Crystal & Method & Remark & W$_{sep}$ [J/m²] \\
\hline
SrNbO$_3$(101) (Pnma) deposited on TiS$_2$(0001) (P$\bar{3}$m1) & ML-r2SCAN+rVV10 & this method failed a lab check & 1.94 \\